Properties predicted by machine learning for possibly hypothetical materials.

Task: estimate the ML-DFT (r2SCAN) result for Th3Cu4Sn4 [#12].
Answer: electron-phonon resistivity at 300 K 53 uOhm cm